A fitted model's guesses for known or invented materials (not calculations).

When Co(As) in BaZn2(AsO4)2 (space group P21/c, no. 14) is calculated with ML-HSE06 hybrid DFT (remark: further charges may be stable), the trap level E_t − E_v (1+/0) is 0.9 eV. When VSn2 on InGaP2(001) is calculated with ML-r2SCAN meta-GGA, the interfacial energy per unit area (γ_int) is 0.6 J/m^2. We ran ML-r2SCAN meta-GGA on the (110) surface of CaPt4Mg (space group Cmmm) and found that its surface energy γ is 1.5 J/m^2. We ran ML-r2SCAN+rVV10 on CdIn2F4 (space group Pn-3) and found that its formation energy per atom is -2.1 eV atom⁻¹. We ran ML-r2SCAN meta-GGA on the (11-22) surface of Tm5Pt3 (space group P63/mcm) and found that its surface energy γ is 1.1 J/m^2. We ran ML-r2SCAN+rVV10 on antiperovskite Ti3AlN(100) with an orthorhombic VB(001) overlayer (remark: this method failed a lab check) and found that its work of separation per unit area is 4.8 J/m^2. We ran ML-r2SCAN+U on Mg2Ni2AgPt4 (space group C2/m, no. 12) (remark: without LO-TO splitting) and found that its highest Γ-point phonon frequency is 277 cm^-1. When TiHf5Ga2 (space group P-4m2) is calculated with ML-r2SCAN meta-GGA, the ħω_p is 3.1 eV. We ran ML-HSE06 + spin-orbit coupling on the Ge0.875Sn0.125/Si0.78125Ge0.1875Sn0.03125 interface, coherently strained to (110)-oriented Ge (remark: this method failed a lab check) and found that its band offset VBM(Ge0.875Sn0.125) − VBM(Si0.78125Ge0.1875Sn0.03125) is 0.7 eV. We ran ML-r2SCAN meta-GGA on CaGa2Ge2 (space group P-3m1, no. 164) and found that its ħω_p is 2.2 eV. When cubic ZnAl2O4(100) with an antiperovskite Ti3InN(100) overlayer, coincidence cell 3 is calculated with ML-r2SCAN+rVV10 (remark: this method failed a lab check), the work of separation per unit area is 3.2 J/m^2. When C24H34N2O10 (space group P-1, no. 2) is calculated with ML-r2SCAN+rVV10, the valence-band hole effective mass is 11 mₑ. We ran ML-r2SCAN meta-GGA on LaZn5 on AlN(000-1) and found that its interfacial energy per unit area (γ_int) is 1.6 J/m^2. When ZrMnZn17 (space group R3m) is calculated with ML-r2SCAN meta-GGA, the formation energy per atom is -0.1 eV atom⁻¹. When Ti3Fe4As4CO24 (space group C2/c) is calculated with ML-r2SCAN+U, the bulk modulus K is 134 GPa. We ran ML-r2SCAN meta-GGA on a (112)-oriented MgRhGe surface (space group Pnma, no. 62) and found that its E_vac − E_F is 4.3 eV.